Approximate values from a learned model for known or invented materials

Calculations on hexagonal Tl2Nb3HS6 [No. 193] with ML-r2SCAN yield a bulk modulus of 57 GPa.
Calculations on amorphous Si94Ca6 oxynitride with 17% N with ML-r2SCAN+rVV10 (remark: a learned potential made the glass) yield a density of 2.44 g/cm³.
With ML-r2SCAN, we obtain for La at infinite dilution in cubic Ir (iridium) [No. 225] a heat of solution from its element of 1.77 eV.
Calculations on interstitial O in RbGaO2 [R-3m] with ML-HSE06 (remark: further charges may be stable) yield a transition level above valence band (+1/0) of 0.93 eV.
Calculations on AuAl2 (111)/ML α-In2Se3 (octahedral In down) with ML-r2SCAN+rVV10 with HSE06 band edges (remark: this method failed a lab check) yield an electron barrier of -0.44 eV.
Calculations on RuY on amorphous Al2O3 with ML-r2SCAN (remark: a learned potential made the glass; this method failed a lab check) yield an effective work function of 3.37 eV.
Calculations on SrLa4Cu5 [P-1] with ML-r2SCAN yield a shear modulus of 13.3 GPa.
Calculations on a film of TiC (100) [Fm-3m] on LiGa (100) [Fd-3m] with ML-r2SCAN+rVV10 (remark: this method failed a lab check) yield a work of separation of 1.67 J/m².
With ML-HSE06, we obtain for orthorhombic TaNbO4 [No. 53] a predicted band gap of 0.88 eV.
With ML-r2SCAN+rVV10, we obtain for monoclinic KAl3Te4 [No. 10] a bulk modulus of 20.9 GPa.
Calculations on trigonal AuBa2Si3 [No. 144] with ML-r2SCAN yield a bulk modulus of 58 GPa.
With ML-r2SCAN, we obtain for the (013) surface of orthorhombic NbVN2 [No. 62] a work function of 3.62 eV.